Surrogate-model predictions

Compound & Method & Remark & Result \\
\hline
hexagonal AlB$_{2}$ (0001) on top of cubic HgPo (100) & estimated r2SCAN+rVV10 & - & work of interfacial separation 1.38 J/m^2 \\
Ca(111) on Ca-ended CaSnO3(010) (orthorhombic perovskite structure) & estimated r2SCAN+rVV10 & this method failed a lab check: a work of adhesion's change between two substrates & work of separation (WoS) 1.29 J/m^2 \\
tetragonal Hf$_{3}$Ge$_{2}$ (100) on top of orthorhombic InBr (010) & estimated r2SCAN+rVV10 & this method failed a lab check: work of separation & work of interfacial separation 1.54 J/m^2 \\
hexagonal Y$_{5}$Ge$_{3}$ (10$\bar{1}$0) on top of orthorhombic MoGe$_{2}$ (001) & estimated r2SCAN+rVV10 & - & work of interfacial separation 2.71 J/m^2 \\
delafossite PtCoO2(0001)/rhombohedral BaSnF6(11-20) junction & estimated r2SCAN+rVV10 & this method failed a lab check: work of separation & work of interfacial separation 1.1 J/m^2 \\
tetragonal BaWO$_{4}$ (112) on top of monoclinic Bi$_{2}$O$_{3}$ (10$\bar{1}$) & estimated r2SCAN+rVV10 & - & work of interfacial separation 0.45 J/m^2 \\
P4/mbm V3B2(110) on R-3m KDyS2(10-14) & estimated r2SCAN+rVV10 & this method failed a lab check: work of separation & work of interfacial separation 1.98 J/m^2 \\
P-3m1 ZrS2(0001) on R-3m YOF(0001) & estimated r2SCAN+rVV10 & - & work of interfacial separation 0.38 J/m^2 \\
cubic CoSi (110) on top of cubic LuIr$_{2}$ (110) & estimated r2SCAN+rVV10 & - & work of interfacial separation 4.11 J/m^2 \\
cubic CoGa (110) on top of cubic KTaO$_{3}$ (110) & estimated r2SCAN+rVV10 & this method failed a lab check: work of separation & work of interfacial separation 1.03 J/m^2 \\
Pb(001) on OsO2(110) (rutile structure) & estimated r2SCAN+rVV10 & this method has passed no lab check, and failed one on pairs that react & work of separation (WoS) 1.36 J/m^2 \\
Ccce AuSn4(001) on R-3m SnSb2Te4(0001) & estimated r2SCAN+rVV10 & this method failed a lab check: work of separation & work of interfacial separation 0.41 J/m^2 \\
Pmn21 Cu2MgSiSe4(110) on P42/nmc ZrO2(101) & estimated r2SCAN+rVV10 & - & work of interfacial separation 0.54 J/m^2 \\
cubic ThTe (111) on top of hexagonal Pd$_{2}$Si (0001) & estimated r2SCAN+rVV10 & - & work of interfacial separation 3.03 J/m^2 \\
cubic HoRh (111) on top of monoclinic Ni$_{3}$Sn$_{4}$ (001) & estimated r2SCAN+rVV10 & - & work of interfacial separation 2.9 J/m^2 \\
tetragonal Gd$_{2}$BiO$_{2}$ (101) on top of rhombohedral Ni$_{3}$S$_{2}$ (21$\bar{3}$1) & estimated r2SCAN+rVV10 & - & work of interfacial separation 1.32 J/m^2 \\
hexagonal Ru (10$\bar{1}$0) on top of trigonal Tm$_{2}$O$_{2}$S (0001) & estimated r2SCAN+rVV10 & this method failed a lab check: work of separation & work of interfacial separation 1.9 J/m^2 \\
P63/mcm Ti5Si3(10-11) on Pm-3m TiTc(110) & estimated r2SCAN+rVV10 & - & work of interfacial separation 4.15 J/m^2 \\
cubic YIr$_{2}$ (110) on top of orthorhombic LiB$_{3}$O$_{5}$ (100) & estimated r2SCAN+rVV10 & this method failed a lab check: work of separation & work of interfacial separation 1.58 J/m^2 \\
cubic ZrRh$_{3}$ (100) on top of rhombohedral Cs$_{2}$O (10$\bar{1}$4) & estimated r2SCAN+rVV10 & this method failed a lab check: work of separation & work of interfacial separation 1.07 J/m^2 \\
P4/mbm Hf3Ge2(110) on P4132 Nb3Al2C(110) & estimated r2SCAN+rVV10 & - & work of interfacial separation 4.47 J/m^2 \\
cubic TlBr (110) on top of cubic AgCl (100) & estimated r2SCAN+rVV10 & - & work of interfacial separation 0.53 J/m^2 \\
hexagonal NbN (10$\bar{1}$2) on top of tetragonal CuAl$_{2}$ (110) & estimated r2SCAN+rVV10 & - & work of interfacial separation 3.25 J/m^2 \\
cubic TiIr$_{3}$ (111) on top of cubic NbRh$_{3}$ (100) & estimated r2SCAN+rVV10 & - & work of interfacial separation 5.53 J/m^2 \\